Neural-network predictions for real and hypothetical materials (not simulated directly).

With ML-r2SCAN with HSE06 band edges, we obtain for the interface between YGa6 and AlGaN2 (10-10) (remark: this method failed a lab check) a Schottky barrier to the conduction band of 1.7 eV.

Calculations on the interface between Zr2Ag and Ge (110) with ML-r2SCAN with HSE06 band edges (remark: this method failed a lab check) yield a Schottky barrier to the conduction band of 0.6 eV.

Calculations on the interface between Cr3Ge and GaN (0001) with ML-r2SCAN with HSE06 band edges (remark: this method failed a lab check) yield a Schottky barrier to the conduction band of 0.7 eV.

With ML-r2SCAN with HSE06 band edges, we obtain for the interface between AuCu and O-terminated diamond (001) (remark: this method failed a lab check) a Schottky barrier to the conduction band of 2.8 eV.

With ML-r2SCAN with HSE06 band edges, we obtain for the interface between VNi2 and H-terminated diamond (111) (remark: this method failed a lab check) a Schottky barrier to the conduction band of 4.6 eV.

With ML-r2SCAN with HSE06 band edges, we obtain for Zr3Cu4Si2 on Si(110), with segregated Te (remark: this method failed a lab check) a Schottky barrier to the conduction band of 0.2 eV.

Calculations on the interface between YZn3 and ZnTe (110) with ML-r2SCAN with HSE06 band edges (remark: this method failed a lab check) yield a Schottky barrier to the conduction band of 0.9 eV.

With ML-r2SCAN with HSE06 band edges, we obtain for the interface between Be and α-Ga2O3 (0001) (remark: this method failed a lab check) a Schottky barrier to the conduction band of -0.2 eV.